Ag2NpO4 (space group I4/mmm) was studied in ML-r2SCAN, where its energy separation to the next valence band of the same spin equals 0.051 eV. Within ML-r2SCAN+rVV10, PbCu(GeO4)(OH)2 (space group Pm-3) is found to have an energy separation to the next valence band of the same spin of 0.004 eV. Within ML-r2SCAN+U, BaFeInO4 (space group Cmcm) is found to have an energy separation to the next valence band of the same spin of 0.037 eV. Within ML-r2SCAN+U, V2ZnNiBi4O12 (space group C2) is found to have an energy separation to the next valence band of the same spin of 0.149 eV. Within ML-r2SCAN+U, KSr2Cr2F11 (space group Pm) is found to have an energy separation to the next valence band of the same spin of 0.002 eV. NiBrCl (space group P3m1) was studied in ML-r2SCAN+U+rVV10, where its energy separation to the next valence band of the same spin equals 0.003 eV. Within ML-r2SCAN, KBa3IrO6 (space group C2/m) is found to have an energy separation to the next valence band of the same spin of 0.039 eV. RbCrTe2 (space group R3m) was studied in ML-r2SCAN+rVV10, where its energy separation to the next valence band of the same spin equals 0.003 eV. NaSrCrF6 (space group P-31c) was studied in ML-r2SCAN+U, where its energy separation to the next valence band of the same spin equals 0.000 eV. BaZn7Ni3Te4O24 (space group P-4) was studied in ML-r2SCAN, where its energy separation to the next valence band of the same spin equals 0.027 eV. CaCoF5 (space group Immm) was studied in ML-r2SCAN+U, where its energy separation to the next valence band of the same spin equals 0.099 eV. Within ML-r2SCAN+U, GeMnSc2O6 (space group P2_1/c) is found to have an energy separation to the next valence band of the same spin of 0.016 eV. Within ML-r2SCAN+U, Co2PaAmO8 (space group I-4m2) is found to have an energy separation to the next valence band of the same spin of 0.086 eV. Within ML-r2SCAN+U, Na3Mn2Cr3F16 (space group Pmna) is found to have an energy separation to the next valence band of the same spin of 0.004 eV. Ca3CoBO6 (space group P-1) was studied in ML-r2SCAN+U, where its energy separation to the next valence band of the same spin equals 0.017 eV. Within ML-r2SCAN, Cu3(SO3)2Br2 (space group P-1) is found to have an energy separation to the next valence band of the same spin of 0.019 eV. Within ML-r2SCAN+U, ZnNiP2O7 (space group P2_1/c) is found to have an energy separation to the next valence band of the same spin of 0.002 eV. NaLiUCl6 (space group P-31c) was studied in ML-r2SCAN+rVV10, where its energy separation to the next valence band of the same spin equals 0.000 eV. Within ML-r2SCAN, CuNiSbS4 (space group Imma) is found to have an energy separation to the next valence band of the same spin of 0.010 eV. Within ML-r2SCAN+U, Sm2Hg(CrO4)2(TeO3)2 (space group P-1) is found to have an energy separation to the next valence band of the same spin of 0.027 eV. MnSb3O9 (space group C2/c) was studied in ML-r2SCAN+U, where its energy separation to the next valence band of the same spin equals 0.039 eV. Within ML-r2SCAN, K3Ca2NpO6 (space group C2/m) is found to have an energy separation to the next valence band of the same spin of 0.612 eV. Within ML-r2SCAN+U, CdMn2Fe2(PO4)4 (space group P1) is found to have an energy separation to the next valence band of the same spin of 0.197 eV. NiHfTeO6 (space group P-31c) was studied in ML-r2SCAN+U, where its energy separation to the next valence band of the same spin equals 0.002 eV.